# Output of a DFT surrogate (not calculations)

CsNbF₆ in P4₂/mcm by ML-HSE06 -> high-frequency dielectric constant ε_∞ 2.01
monolayer Bi2Se3 on ZrN(100) by ML-r2SCAN+rVV10 with HSE06 band edges (remark: this method failed a lab check) -> n-type Schottky barrier height -0.89 eV
LiAlSiAs₂ in P-62c by ML-r2SCAN -> shear elastic modulus 26.6 GPa
amorphous AlYO3 on Ge by ML-r2SCAN with hybrid band edges (remark: a learned potential made the glass; this method failed a lab check) -> conduction band discontinuity (AlYO₃ relative to Ge) 2.80 eV
PdSnSe₃ in C2/m by ML-r2SCAN and r2SCAN+rVV10 -> ε_s 11.0
Mg₂AlO₂N in I-4 by ML-r2SCAN -> isotopically pure average lattice thermal conductivity at room temperature (r2SCAN, BTE) 42 W/mK
Ba₂Sb₂S₇ in Imma by ML-r2SCAN (remark: without LO-TO splitting) -> maximum zone-center phonon frequency (no LO-TO splitting) 373 1/cm
Li₃Mn(PO₄)₂ in C2/c by ML-r2SCAN -> m_e* 7.7 m_0
Sb(0001) on WO3(001) (monoclinic tungsten trioxide structure) by ML-r2SCAN+rVV10 with HSE06 band edges -> n-type Schottky barrier height 0.36 eV
Li₄MnO₃ in P6₃/mmc by ML-r2SCAN+U -> m_e* 0.64 m_0
PbYInBr₆ in P-31c by ML-r2SCAN+rVV10 -> m_h 0.94 m_0
amorphous As42Ga23Se21Te14 by ML-r2SCAN (remark: a learned potential made the glass) -> static relative permittivity 15.7
amorphous Ga₀.₆₆Al₀.₃Ti₀.₀₄O₁.₂₂₂N₀.₁₉₉ by ML-HSE06 (remark: a learned potential made the glass) -> estimated electronic gap counting tail states 3.73 eV
La2H2I3Cl in P3m1 by ML-r2SCAN+rVV10 and HSE06 -> ε_s 8.8
amorphous 68.6ZrO₂-14.3Bi₂O₃-12.6HfO₂-4.6TeO₂ (mol%) by ML-r2SCAN (remark: a learned potential made the glass) -> static relative permittivity 24.0
tetragonal Co₂B(101)/spinel MgSc₂S₄(100) Schottky contact by ML-r2SCAN+rVV10 with HSE06 band edges (remark: this method failed a lab check) -> n-type Schottky barrier height 0.53 eV
V₂MgSiSe₃S in Cm, Cr on the vanadium site (Cr_{V}) by ML-HSE06 (remark: further charges may be stable) -> (+1/0) donor level above the valence band 0.13 eV
Si(110)–Y₅Ge₃ interface by ML-r2SCAN with HSE06 band edges (remark: this method failed a lab check) -> n-type Schottky barrier height 0.32 eV
Dy6Au2In in P6/mmm by ML-r2SCAN -> room-temperature resistivity 142 uOhm cm
CdGe₆Te₇ in R3m by ML-HSE06 (remark: without LO-TO splitting) -> maximum zone-center phonon frequency (no LO-TO splitting) 183 1/cm
Ca₂LaNi₃ in Pm-3m by ML-r2SCAN -> Drude plasma energy ħΩ_p 4.02 eV
GaAs–AlP₀.₅₆₂₅As₀.₄₃₇₅ heterointerface, coherently strained to (001)-oriented In₀.₅₆₂₅Ga₀.₄₃₇₅As₀.₃₁₂₅P₀.₆₈₇₅ by ML-HSE06 + spin-orbit coupling (remark: this method failed a lab check) -> E_c(AlAs₀.₄₃₇₅P₀.₅₆₂₅) - E_c(GaAs) -0.03 eV
anti-CdI2-type Ta₂C(01−12) with a RuAl(110) overlayer by ML-r2SCAN+rVV10 (remark: this method failed a lab check) -> ideal work of separation 3.95 J/m²
Pd(001) on HfO2(111) (baddeleyite structure) by ML-r2SCAN+rVV10 with HSE06 band edges -> n-type Schottky barrier height 2.40 eV
Zn₂Ti₃O₈ in P6₃mc by ML-r2SCAN+U -> shear elastic modulus 58 GPa
Be₂Zn₃TeSe₄ in Imm2 by ML-r2SCAN -> electronic contribution to the dielectric constant from r2SCAN 6.39
HfMgZrTi₃N₆ in Cmmm by ML-r2SCAN -> bulk modulus B 259 GPa
Cd₂OSe(1 0 3) surface in I-42d by ML-r2SCAN -> surface energy γ 0.56 J/m²
V₃Mo in R-3m by ML-PBEsol -> formation enthalpy -0.05 eV/atom
InRhTeO6 in P-31c by ML-r2SCAN -> m_h 5.4 m_0
La₅IrSi₂(2 0 1) surface in Pnma by ML-r2SCAN -> WF 2.71 eV
CuZnFe4O8 in F-43m by ML-r2SCAN+U -> shear elastic modulus 66 GPa